* chalcopyrite AlGaP2, Al(i): ML-HSE06 (remark: further charges may be stable) transition level above valence band (+1/0) 2.25 eV